Estimated by a model fitted to DFT

| Compound | Symmetry | Case | Functional | Result |
|---|---|---|---|---|
| diamond cubic Si | #227 | complex formed by a substitutional nitrogen atom and a native silicon interstitial | estimated DFT-HSE06 | binding energy of the complex for EF at the CBM (> 0 is attractive) 3.77 eV |
| diamond (C) | - | complex formed by a substitutional germanium atom and an oxygen interstitial | surrogate DFT-HSE06 | binding energy of the complex for Ge_{C}[0] + O_{i}[0] ⇌ (Ge_{C}–O_{i})[0] (> 0 is attractive) 0.03 eV |